{"compound": "amorphous hafnium lutetium oxynitride (Hf0.74Lu0.26O1.407N0.309)", "method": "ML-r²SCAN with HSE06's shift", "remark": "a learned potential made the glass; this method failed a lab check", "predicted optical band gap Eg from the Tauc plot [eV]": 4.01}
{"compound": "Ba2Nb2O7", "space_group": "Fd-3m", "system": "(111) surface", "method": "ML-r²SCAN", "ionization potential [eV]": 4.65}
{"compound": "orthorhombic YPtAl", "space_group": "Pnma", "method": "ML-r²SCAN", "plasma frequency ωp [eV]": 3.61}
{"compound": "orthorhombic BiVO4(010) with a hexagonal Zr2InN(0001) overlayer", "method": "ML-r²SCAN+rVV10", "remark": "this method failed a lab check", "interfacial work of separation [J/m^2]": 3.46}